Surrogate-model predictions

Calculations on hexagonal Nb2AlC(0001) deposited on cubic ZrB12(100) with ML-predicted r2SCAN+rVV10 yield an ideal work of separation (W_sep) of 4.9 J m⁻². Calculations on Hf(0001) deposited on AlF3(01−12) (rhombohedral trifluoride type) with ML-predicted r2SCAN+rVV10 (remark: this method failed a lab check: a work of adhesion's change between two substrates) yield a separation work of 1.1 J m⁻². Calculations on hexagonal CdS(11-20) deposited on orthorhombic CaSO4(010) with ML-predicted r2SCAN+rVV10 yield an ideal work of separation (W_sep) of 0.5 J m⁻². Calculations on hexagonal Hf3Al3C5(0001) deposited on delafossite PtCoO2(11-20) with ML-predicted r2SCAN+rVV10 yield an ideal work of separation (W_sep) of 3.6 J m⁻². Calculations on hexagonal V2AlC(0001) deposited on rhombohedral HgIn(11-20) with ML-predicted r2SCAN+rVV10 yield an ideal work of separation (W_sep) of 2.8 J m⁻². Calculations on chalcopyrite CuBS2(101) deposited on rock-salt TbN(100) with ML-predicted r2SCAN+rVV10 yield an ideal work of separation (W_sep) of 1.2 J m⁻². Calculations on hexagonal PtSn(10-10) deposited on cubic PbS(100) with ML-predicted r2SCAN+rVV10 (remark: this method failed a lab check: work of separation) yield an ideal work of separation (W_sep) of 0.9 J m⁻². Calculations on orthorhombic BaPd(010) deposited on hcp Lu(0001) with ML-predicted r2SCAN+rVV10 yield an ideal work of separation (W_sep) of 1.7 J m⁻². With ML-predicted r2SCAN+rVV10, we obtain for tetragonal TiAlN2(001) [rock salt (100)] deposited on loellingite FeAs2(101) (remark: this method failed a lab check: work of separation) an ideal work of separation (W_sep) of 2.3 J m⁻². With ML-predicted r2SCAN+rVV10, we obtain for TiSi2(010) [Fddd] deposited on monoclinic MoO2(010) an ideal work of separation (W_sep) of 2.1 J m⁻². With ML-predicted r2SCAN+rVV10, we obtain for hexagonal LaCu2(0001) deposited on trigonal AgScSe2(10-10) (remark: this method failed a lab check: work of separation) an ideal work of separation (W_sep) of 1.7 J m⁻². With ML-predicted r2SCAN+rVV10, we obtain for P-6m2 TaN(11-20) on Fd-3m MgCu2(111) an ideal work of separation (W_sep) of 3.1 J m⁻². With ML-predicted r2SCAN+rVV10, we obtain for tetragonal WSi2(110) deposited on InSe(0001) [P-6m2] (remark: this method failed a lab check: work of separation) an ideal work of separation (W_sep) of 0.7 J m⁻². Calculations on cubic BaS(100) deposited on cubic Ca3BiN(100) with ML-predicted r2SCAN+rVV10 yield an ideal work of separation (W_sep) of 0.7 J m⁻². Calculations on cubic Sc3InN(110) deposited on trigonal V6C5(0001) with ML-predicted r2SCAN+rVV10 yield an ideal work of separation (W_sep) of 3.2 J m⁻². Calculations on Pm-3m LaMg(110) on Fd-3m NdPt2(110) with ML-predicted r2SCAN+rVV10 yield an ideal work of separation (W_sep) of 2.9 J m⁻².